Neural-network predictions for real and hypothetical materials (not calculations)

## film of Fm-3m YP(100) on Pm-3m NbRh₃(100)
ML-r2SCAN+rVV10 results
remark: this method failed a lab check
work per unit area to separate the interface into two free surfaces: 3.1 J/m²

## film of F-43m SiC(110) on Cmce FeSi₂(010)
ML-r2SCAN+rVV10 results
remark: this method failed a lab check
work per unit area to separate the interface into two free surfaces: 3.4 J/m²

## film of Fm-3m SnTe(100) on Fm-3m Mg₂Ge(111)
ML-r2SCAN+rVV10 results
remark: this method failed a lab check
work per unit area to separate the interface into two free surfaces: 0.7 J/m²

## film of I4₁/amd Sn(101) on Cmcm NbGa(010), lattice match 4
ML-r2SCAN+rVV10 results
remark: this method failed a lab check
work per unit area to separate the interface into two free surfaces: 2.4 J/m²

## film of P4mm BaTiO₃(210) on Cm AlGa₃N₄(010) [wurtzite (11-20)]
ML-r2SCAN+rVV10 results
remark: this method failed a lab check
work per unit area to separate the interface into two free surfaces: 1.8 J/m²

## I41/amd TiO2(101) on Cmcm TaB(010)
ML-r2SCAN+rVV10 results
remark: this method failed a lab check
work per unit area to separate the interface into two free surfaces: 2.8 J/m²

## film of R-3c InF₃(01-12) on Pn-3m SiC₂N₄(100)
ML-r2SCAN+rVV10 results
remark: this method failed a lab check
work per unit area to separate the interface into two free surfaces: 1.3 J/m²

## film of Cmcm BaPdS₂(110) on Fd-3m Ge(111), lattice match 2
ML-r2SCAN+rVV10 results
remark: this method failed a lab check
work per unit area to separate the interface into two free surfaces: 0.9 J/m²

## film of P6₃/mmc Zr(10-10) on I-42d CuBS₂(101)
ML-r2SCAN+rVV10 results
remark: this method failed a lab check
work per unit area to separate the interface into two free surfaces: 3.0 J/m²

## film of P6₃mc CdS(0001)A on P6₃mc CdSe(10-10)
ML-r2SCAN+rVV10 results
remark: this method failed a lab check
work per unit area to separate the interface into two free surfaces: 0.7 J/m²

## Pm-3m YMg(110) on P4/nmm SrHCl(001)
ML-r2SCAN+rVV10 results
remark: this method failed a lab check
work per unit area to separate the interface into two free surfaces: 0.4 J/m²

## P6/mmm FeSn(0001) on Pm-3m MgAg(110)
ML-r2SCAN+rVV10 results
remark: this method failed a lab check
work per unit area to separate the interface into two free surfaces: 2.3 J/m²